Estimates for ideal, clean interfaces

At the ML-estimated r²SCAN+rVV10 level, molybdenum(111) (Im-3m) covered by CoGa(110) (Pm-3m) shows a work of separation of 3.9 J/m². At the ML-estimated r²SCAN+rVV10 level, ditantalum silicide (101) (I4/mcm) covered by ditungsten carbide (010) (Pbcn) shows a work of separation of 5.2 J/m². According to ML-estimated r²SCAN+rVV10, gold(111) (Fm-3m) covered by copper(100) (Fm-3m) has a work of separation of 3 J/m². According to ML-estimated r²SCAN+rVV10, palladium(001) on top of sodium oxide (111) (remark: this method failed a lab check: a work of adhesion's change between two substrates) has a work of separation of 0.7 J/m². At the ML-estimated r²SCAN+rVV10 level, zinc oxide (0001)A (P63mc) covered by tantalum diboride (0001) (P6/mmm) (remark: this method failed a lab check: work of separation) shows a work of separation of 4.2 J/m². According to ML-estimated r²SCAN+rVV10, HfRu(100) (Pm-3m) covered by magnesium(10-10) (P63/mmc) has a work of separation of 3.6 J/m². At the ML-estimated r²SCAN+rVV10 level, lithium(110) on top of lithium carbonate (001) (remark: this method failed a lab check: a work of adhesion's change between two substrates) shows a work of separation of 0.6 J/m². At the ML-estimated r²SCAN+rVV10 level, cobalt aluminide (110) on top of yttrium monosilicide (010) (remark: this method has passed no lab check, and failed one on pairs that react) shows a work of separation of 2.5 J/m².